Machine-learning estimates, not calculations

[ML-r2SCAN+rVV10] P6/mmm LaCu2(10-11) on Pm-3m AuZn(100): separation work = 2.5 J/m^2
[ML-r2SCAN+rVV10] MnGa(001) (P4/mmm)/Ta₃Al₂C(100) (P4₁32): separation work = 3.9 J/m^2
[ML-r2SCAN+rVV10] HoTl(110) (Pm3̄m)/Zr₃O(101̄1) (R3̄c): separation work = 2.6 J/m^2
[ML-r2SCAN+rVV10] NbIr(100) (P4/mmm)/NbN(101̄0) (P6̄m2): separation work = 4.1 J/m^2
[ML-r2SCAN+rVV10] Nb₃Te(110) (Pm3̄n)/In₂O₃(110) (Ia3̄) (remark: this method failed a lab check: work of separation): separation work = 3.6 J/m^2
[ML-r2SCAN+rVV10] Na(110)/SnO₂(110) interface (remark: this method failed a lab check: a work of adhesion's change between two substrates): ideal work of separation (W_sep) = 1.9 J/m^2
[ML-r2SCAN+rVV10] P21/m ZrTe3(10-1) on P4mm BaTiO3(110) (remark: this method failed a lab check: work of separation): separation work = 0.8 J/m^2
[ML-r2SCAN+rVV10] Pnma Ru2Si(100) on Fm-3m Co2FeAl(110): separation work = 4 J/m^2
[ML-r2SCAN+rVV10] TiSi(110) (Pnma)/Pt(110) (Fm3̄m): separation work = 4.7 J/m^2
[ML-r2SCAN+rVV10] PbCl₂(100) (Pnma)/RuSi(100) (P2₁3): separation work = 0.9 J/m^2
[ML-r2SCAN+rVV10] Pb(111) on NiSi(111) (MnP structure) (remark: this method has passed no lab check, and failed one on pairs that react): ideal work of separation (W_sep) = 1.5 J/m^2
[ML-r2SCAN+rVV10] Al(111)/AlPO₄(101̄2) interface (remark: this method failed a lab check: a work of adhesion's change between two substrates): ideal work of separation (W_sep) = 0.8 J/m^2
[ML-r2SCAN+rVV10] R-3m MoB2(01-12) on R-3m LiRhO2(0001) (remark: this method failed a lab check: work of separation): separation work = 1.7 J/m^2
[ML-r2SCAN+rVV10] Sr₂GeSe₄(100) (Ama2)/LiC(011) (Immm): separation work = 0.4 J/m^2
[ML-r2SCAN+rVV10] Nb₃B₂(100) (P4/mbm)/Os(101̄0) (P6₃/mmc): separation work = 5.7 J/m^2
[ML-r2SCAN+rVV10] AuZn(110) (Pm3̄m)/TaN(100) (Fm3̄m): separation work = 2.1 J/m^2
[ML-r2SCAN+rVV10] W(110) (Pm3̄n)/Fe₂O₃(011̄2) (R3̄c) (remark: this method failed a lab check: work of separation): separation work = 2.8 J/m^2
[ML-r2SCAN+rVV10] Hf(101̄0) (P6₃/mmc)/AcH₂(111) (Fm3̄m): separation work = 2 J/m^2
[ML-r2SCAN+rVV10] Ta₅N₆(0001) (P6₃/mcm)/SrMg₂As₂(0001) (P3̄m1) (remark: this method failed a lab check: work of separation): separation work = 2.2 J/m^2
[ML-r2SCAN+rVV10] Mo₃B₂(201) (P4/mbm)/YSi(010) (Cmcm): separation work = 2.6 J/m^2
[ML-r2SCAN+rVV10] RuAl(100) (Pm3̄m)/Ga₂O₃(100) (C2/m) (remark: this method failed a lab check: work of separation): separation work = 2.5 J/m^2
[ML-r2SCAN+rVV10] Cmcm YSi(111) on C2/m Nb2Se(001): separation work = 1.4 J/m^2
[ML-r2SCAN+rVV10] CuAu₃(111) (Pm3̄m)/FeNi₃(111) (Pm3̄m): separation work = 3.2 J/m^2
[ML-r2SCAN+rVV10] MoB₂(101̄1) (R3̄m)/ZnCO₃(101̄4) (R3̄c) (remark: this method failed a lab check: work of separation): separation work = 1.3 J/m^2